- Mg3ZnO4 [Pmmm], Cl on O's site, in the growth that favours it most: ML-r2SCAN with HSE06 band edges (remark: further charges may be stable) formation energy with Fermi level in mid gap 2.58 eV
- ordered In₀.₅Al₀.₅S [I4̄2d, tetragonal], Al on the S site, defect formation energy minimized over growth conditions: ML-r2SCAN with HSE06 band edges (remark: further charges may be stable) formation energy with Fermi level in mid gap 3.73 eV
- Ga2 Hf2 O8 Sr1 [P2₁/c, monoclinic], O vacancy defect, defect formation energy minimized over growth conditions: ML-r2SCAN with HSE06 band edges (remark: further charges may be stable) formation energy with Fermi level in mid gap 0.98 eV
- In1 K1 P1 Sb3 [P2₁/m, monoclinic], Sb on the P site, defect formation energy minimized over growth conditions: ML-r2SCAN with HSE06 band edges (remark: further charges may be stable) formation energy with Fermi level in mid gap -0.05 eV
- Ag2 Be1 Se4 Sn1 [I4̄, tetragonal], substitutional Ho on the Ag site, defect formation energy minimized over growth conditions: ML-r2SCAN+rVV10 with HSE06 band edges (remark: further charges may be stable) formation energy with Fermi level in mid gap 2.08 eV
- B2 Mg3 O6 [Pnnm, orthorhombic], substitutional Be on the B site, defect formation energy minimized over growth conditions: ML-r2SCAN with HSE06 band edges (remark: further charges may be stable) formation energy with Fermi level in mid gap 0.24 eV
- ordered Ga₀.₂Al₀.₈Sb [I4̄, tetragonal], interstitial H: an ML model of the study of a defect (r2SCAN+rVV10, against HSE06's band edges) (remark: further charges may be stable) defect's formation energy in mid-gap, under the growth that favours it 1.65 eV
- MgCdZn2Se4 [I-42m], F on Se's site, in the growth that favours it most: ML-r2SCAN+rVV10 with HSE06 band edges (remark: further charges may be stable) formation energy with Fermi level in mid gap 1.52 eV
- Ga1 O4 Zr1 [P1, triclinic], Ga on the Zr site, defect formation energy minimized over growth conditions: ML-r2SCAN with HSE06 band edges (remark: further charges may be stable) formation energy with Fermi level in mid gap 0.69 eV
- Ag1 B1 Cd2 S4 [I4̄2m, tetragonal], Ag on the Cd site, defect formation energy minimized over growth conditions: ML-r2SCAN with HSE06 band edges (remark: further charges may be stable) formation energy with Fermi level in mid gap 0.04 eV
- Ba3Sr2Si2Sn3As10 [P3], interstitial As, in the growth that favours it most: ML-r2SCAN with HSE06 band edges (remark: further charges may be stable) formation energy with Fermi level in mid gap 1.24 eV
- Hf1 N1 O3 Ta1 [Amm2, orthorhombic], O self-interstitial, defect formation energy minimized over growth conditions: ML-r2SCAN with HSE06 band edges (remark: further charges may be stable) formation energy with Fermi level in mid gap 3.41 eV
- La2SnS5 [Pbam], Sb on Sn's site, in the growth that favours it most: ML-r2SCAN with HSE06 band edges (remark: further charges may be stable) formation energy with Fermi level in mid gap 0.08 eV
- O8 Sr1 V2 Zr1 [P1̄, triclinic], substitutional Ti on the Zr site, defect formation energy minimized over growth conditions: ML-r2SCAN with HSE06 band edges (remark: further charges may be stable) formation energy with Fermi level in mid gap 0.54 eV
- Bi1 Rh1 Se1 [P2₁3, cubic], substitutional Br on the Se site, defect formation energy minimized over growth conditions: ML-r2SCAN with HSE06 band edges (remark: further charges may be stable) formation energy with Fermi level in mid gap 0.62 eV
- B3 Na1 [P4/mbm, tetragonal], substitutional Pr on the Na site: an ML model of the study of a defect (r2SCAN, against HSE06's band edges) (remark: further charges may be stable) defect's formation energy in mid-gap, under the growth that favours it 3.12 eV
- In2 Mg1 S2 Se2 [Cc, monoclinic], Se on the S site, defect formation energy minimized over growth conditions: ML-r2SCAN+rVV10 with HSE06 band edges (remark: further charges may be stable) formation energy with Fermi level in mid gap -0.02 eV
- P26 Se33 Y2 [Cmc2₁, orthorhombic], Se self-interstitial: an ML model of the study of a defect (r2SCAN+rVV10, against HSE06's band edges) (remark: further charges may be stable) defect's formation energy in mid-gap, under the growth that favours it 0.70 eV
- Ga1 P1 [F4̄3m, cubic], substitutional Mg on the Ga site, defect formation energy minimized over growth conditions: ML-r2SCAN+rVV10 with HSE06 band edges (remark: further charges may be stable) formation energy with Fermi level in mid gap 0.40 eV
- Na1 Sb1 Se2 [R3̄m, rhombohedral], substitutional O on the Se site: an ML model of the study of a defect (r2SCAN+rVV10, against HSE06's band edges) (remark: further charges may be stable) defect's formation energy in mid-gap, under the growth that favours it 0.98 eV
- B3 Li1 S6 Sr1 [Cc, monoclinic], substitutional F on the S site, defect formation energy minimized over growth conditions: ML-r2SCAN+rVV10 with HSE06 band edges (remark: further charges may be stable) formation energy with Fermi level in mid gap 1.55 eV
- Cs1 Cu1 K2 S2 [Pnnm, orthorhombic], S vacancy defect, defect formation energy minimized over growth conditions: ML-r2SCAN+rVV10 with HSE06 band edges (remark: further charges may be stable) formation energy with Fermi level in mid gap 2.25 eV
- Ba1 La1 Na1 Se2 Te1 [Cmcm, orthorhombic], substitutional O on the Te site, defect formation energy minimized over growth conditions: ML-r2SCAN+rVV10 with HSE06 band edges (remark: further charges may be stable) formation energy with Fermi level in mid gap 1.80 eV
- MgCdTe2 [Cm], Sb on Te's site, in the growth that favours it most: ML-r2SCAN+rVV10 with HSE06 band edges (remark: further charges may be stable) formation energy with Fermi level in mid gap 0.83 eV